# Output of a DFT surrogate for possibly hypothetical materials

| Compound | Theory | Result |
|---|---|---|
| monoclinic Sr<sub>2</sub>B<sub>2</sub>O<sub>5</sub>(100) on top of cubic CaF<sub>2</sub>(110), coincidence cell 2 | ML-r2SCAN+rVV10 with HSE06 band edges | valence band offset E<sub>v</sub>(Sr<sub>2</sub>B<sub>2</sub>O<sub>5</sub>) − E<sub>v</sub>(CaF<sub>2</sub>) 2.96 eV |
| P21/m PbTi3O7(001) on F-43m BN(110) | ML-r2SCAN+rVV10 with HSE06 band edges | valence band offset E<sub>v</sub>(PbTi<sub>3</sub>O<sub>7</sub>) − E<sub>v</sub>(BN) -0.29 eV |
| cubic NiO(100) on top of cubic BaSnO<sub>3</sub>(100) | ML-r2SCAN+rVV10 with HSE06 band edges | valence band offset E<sub>v</sub>(NiO) − E<sub>v</sub>(BaSnO<sub>3</sub>) 1.05 eV |
| monoclinic MgWO<sub>4</sub>(11-1) on top of monoclinic B<sub>4</sub>C(010) | ML-r2SCAN+rVV10 with HSE06 band edges | valence band offset E<sub>v</sub>(MgWO<sub>4</sub>) − E<sub>v</sub>(B<sub>4</sub>C) -2.96 eV |